Machine-learning estimates, not calculations

Crystal & Functional & Remark & Result \\
\hline
Fm-3m LaSb(100) on Fm-3m HoTe(100) & estimated r2SCAN+rVV10 & - & ideal work of separation (W_sep) 0.82 J m⁻² \\
Al(001) bonded to IrO₂(100) & estimated r2SCAN+rVV10 & this method has passed no lab check, and failed one on pairs that react & separation work 4.82 J m⁻² \\